Estimates from a network trained on simulations (not calculations):

formula & symmetry & system & functional & remark & E$_{vac}$ − E$_{CBM}$ [eV] \\
\hline
NiLuO(PO$_4$) & Pnma & (100) slab, from the bulk band edges & ML-DFT-HSE06 & - & 2.9 \\
AgCuZr2Se4 & I-4 & (110) surface, from the bulk band edges & ML-DFT-HSE06 & - & 3.9 \\
(0001)-oriented CdSb$_2$O$_6$ surface & P-31m & from the bulk band edges & ML-DFT-HSE06 & - & 4.7 \\
(331)-oriented ordered Zn$_{0.25}$Cd$_{0.75}$Se surface & P-43m & from the bulk band edges & ML-DFT-HSE06 & - & 4.7 \\
(111)-oriented GaAlO$_3$ surface & P4$_2$/mnm & from the bulk band edges & ML-DFT-HSE06 & - & 2.7 \\
Sr4LaSc3AsP3O4 & P4/nmm & (100) surface, from the bulk band edges & ML-DFT-HSE06 & - & 2.0 \\
(100)-oriented CaZrN$_2$ surface & Pna2$_1$ & from the bulk band edges & ML-DFT-HSE06 & - & 0.5 \\
Lu2Sn2O7 & Fd-3m & (110) surface, from the bulk band edges & ML-DFT-r2SCAN & - & 2.9 \\
(110)-oriented Ag$_8$Sn$_4$HgSe$_3$S$_{10}$ surface & I-42m & from the bulk band edges & ML-DFT-HSE06 & - & 5.2 \\
(100)-oriented NaNdTe$_2$ surface & I4$_1$/amd & from the bulk band edges & ML-DFT-r2SCAN & 4f levels left out & 3.6 \\
(11-20)-oriented ordered In$_{0.5}$Al$_{0.5}$P surface & P3m1 & from the bulk band edges & ML-DFT-r2SCAN & - & 3.7 \\
(011)-oriented NaLiGeO$_3$ surface & P1 & from the bulk band edges & ML-DFT-r2SCAN & - & 2.0 \\
(211)-oriented PbSnTe$_2$ surface & P4/m & from the bulk band edges & ML-DFT-r2SCAN & - & 3.9 \\
(101)-oriented ordered ZnTe$_{0.25}$Se$_{0.25}$S$_{0.5}$ surface & I-42m & from the bulk band edges & ML-DFT-HSE06 & - & 3.8 \\
(110)-oriented cubic FeF$_3$ surface & Pm-3m & from the bulk band edges & ML-DFT-r2SCAN & - & 7.0 \\
(10-1)-oriented Ca$_2$GdTeO$_6$ surface & P2$_1$/c & from the bulk band edges & ML-DFT-HSE06 & - & 2.2 \\
MgMnCo2O6 & C2/c & (110) surface, from the bulk band edges & ML-DFT-HSE06 & - & 4.8 \\
(103)-oriented Ba$_3$SiO$_5$ surface & I4/mcm & from the bulk band edges & ML-DFT-HSE06 & - & -1.6 \\
(110)-oriented CaSn$_3$Te$_4$ surface & I-43m & from the bulk band edges & ML-DFT-HSE06 & - & 3.4 \\
(120)-oriented Cr$_2$Nb$_3$O$_{12}$ surface & P2$_1$2$_1$2 & from the bulk band edges & ML-DFT-HSE06 & - & 6.3 \\
(100)-oriented Sr$_2$CaWO$_6$ surface & Pmmn & from the bulk band edges & ML-DFT-r2SCAN & - & 2.9 \\
(010)-oriented Te$_3$S$_4$ surface & Fdd2 & from the bulk band edges & ML-DFT-HSE06 & - & 4.3 \\
(110)-oriented double perovskite Cs2KBiF6 surface & - & from the bulk band edges & ML-DFT-r2SCAN & - & 0.8 \\
(01-12)-oriented ZnPdO$_3$ surface & R-3 & from the bulk band edges & ML-r2SCAN+U & - & 5.2 \\
(001)-oriented RbLiO surface & P4/nmm & from the bulk band edges & ML-DFT-HSE06 & - & -1.4 \\
hambergite (Be$_2$(BO$_3$)(OH)) & - & (110) slab, from the bulk band edges & ML-DFT-r2SCAN & - & 1.6 \\
(001)-oriented BaPrAlO$_4$ surface & P2$_1$2$_1$2$_1$ & from the bulk band edges & ML-DFT-HSE06 & 4f levels left out & -0.7 \\
(001)-oriented AgCdInSiP$_2$S$_2$ surface & P-42$_1$m & from the bulk band edges & ML-DFT-HSE06 & - & 3.7 \\
(01-12)-oriented InF$_3$ surface & R-3c & from the bulk band edges & ML-DFT-HSE06 & - & 5.8 \\
(100)-oriented Ra$_2$Ca(HPO$_4$)$_2$(H$_2$PO$_4$)$_2$ surface & P2$_1$/c & from the bulk band edges & ML-DFT-HSE06 & - & 0.7 \\
(114)-oriented Ce$_2$S$_2$Te surface & I4/mmm & from the bulk band edges & ML-DFT-r2SCAN & - & 3.7 \\
(010)-oriented wurtz-stannite Cu$_2$CdSiS$_4$ surface & - & from the bulk band edges & ML-DFT-HSE06 & - & 3.5 \\